Surrogate-model predictions

Pm-3m LaPd3(110) on Im-3m Na(111) | ML-estimated r2SCAN+rVV10 | work per unit area to separate the interface into two free surfaces 1.71 J/m²
Pt(001) on NbC(001) | ML-estimated r2SCAN+rVV10 (remark: this method has passed no lab check, and failed one on pairs that react) | reversible work per unit area to separate the interface into two free surfaces 3.46 J/m²
monoclinic Nb2Se(100) on top of hexagonal PdTe(10-10) | ML-estimated r2SCAN+rVV10 | work per unit area to separate the interface into two free surfaces 1.24 J/m²
cubic ZrMo2(110) on top of hexagonal MgB2(0001) | ML-estimated r2SCAN+rVV10 | work per unit area to separate the interface into two free surfaces 5.54 J/m²
α-Ta(110) on top of rhombohedral RbLaSe2(10-14) | ML-estimated r2SCAN+rVV10 (remark: this method failed a lab check: work of separation) | work per unit area to separate the interface into two free surfaces 1.23 J/m²
rhombohedral CaCN2(01-12) on top of rhombohedral MnTiO3(0001) | ML-estimated r2SCAN+rVV10 | work per unit area to separate the interface into two free surfaces 0.93 J/m²
cubic YSe(100) on top of tetragonal CuAl2(110) | ML-estimated r2SCAN+rVV10 | work per unit area to separate the interface into two free surfaces 1.61 J/m²
cubic FeRh(100) on top of cubic Ni3Ge(110) | ML-estimated r2SCAN+rVV10 | work per unit area to separate the interface into two free surfaces 4.46 J/m²
orthorhombic Na3AgO2(011) on top of tetragonal TeO2(101) | ML-estimated r2SCAN+rVV10 | work per unit area to separate the interface into two free surfaces 1.08 J/m²
orthorhombic MoP2(010) on top of monoclinic ScTaO4(010) | ML-estimated r2SCAN+rVV10 (remark: this method failed a lab check: work of separation) | work per unit area to separate the interface into two free surfaces 0.49 J/m²
Fd-3m YIr2(111) on P21/m ZrSe3(001) | ML-estimated r2SCAN+rVV10 (remark: this method failed a lab check: work of separation) | work per unit area to separate the interface into two free surfaces 2.22 J/m²
α-Al(111) on top of cubic CoGa(111) | ML-estimated r2SCAN+rVV10 | work per unit area to separate the interface into two free surfaces 4.32 J/m²
R3m ZrCl2(0001) on Fm-3m RbF(100) | ML-estimated r2SCAN+rVV10 | work per unit area to separate the interface into two free surfaces 0.13 J/m²
cubic YMg(100) on top of CsCl-type TbZn(110) | ML-estimated r2SCAN+rVV10 | work per unit area to separate the interface into two free surfaces 2.18 J/m²
Td-WTe2(001) on top of tetragonal Ca4Sb2O(001) | ML-estimated r2SCAN+rVV10 (remark: this method failed a lab check: work of separation) | work per unit area to separate the interface into two free surfaces 0.39 J/m²
Cu3Au-type PaIr3(111) on top of β-PbF2(111) | ML-estimated r2SCAN+rVV10 (remark: this method failed a lab check: work of separation) | work per unit area to separate the interface into two free surfaces 1.52 J/m²